Formula & Space group & Method & Estimated least direct gap slope with log volume [eV] \\
\hline
Lu3Nb12Cd3Ag6O40 & Pc & ML-r2SCAN & 1.62 \\
LaAl3C3 & P63/mmc & ML-r2SCAN & 1.46 \\
ordered K2Ba0.75Ca0.25Hf2O6 & P-1 & ML-r2SCAN+rVV10 & -1.43 \\
CH5TiO4P & Pnma & ML-r2SCAN+rVV10 & -0.12 \\
Mg3Ca4O7 & Immm & ML-r2SCAN+U & -3.22 \\
CaAlBS4 & Pm & ML-r2SCAN & 1.36 \\
TlV(SO4)2 & P-3m1 & ML-r2SCAN & 0.09 \\
ordered Cs1.5K0.5Te & P63mc & ML-r2SCAN+rVV10 & -1.85 \\
BaCaTl2TeF2 & Cm & ML-r2SCAN+rVV10 & 0.68 \\
Rb2AgAuCl6 & I4/mmm & ML-r2SCAN+rVV10 & 4.19 \\
Li7W5O16 & P1 & ML-r2SCAN+U+rVV10 & 1.39 \\